Estimates from a network trained on simulations for possibly hypothetical materials (not simulated directly)

ML-r2SCAN+rVV10 predicts that a hexagonal Ti₂AlC(0001)/cubic CdS(110) stack has a dipole-induced potential shift at the interface of 0.38 eV.

ML-r2SCAN+rVV10 with HSE06 band edges gives a film of WC-type MoP(101̄0) on rhombohedral KLaO₂(0001) (remark: this method failed a lab check) a p-type Schottky barrier height of 0.73 eV.

ML-r2SCAN+rVV10 predicts that Sr₂ZnPN (#11) has a widest phononic band gap of 155 cm^-1.

ML-r²SCAN predicts that CrAu₄ (#87) has a d ln M/d ln V of 0.28.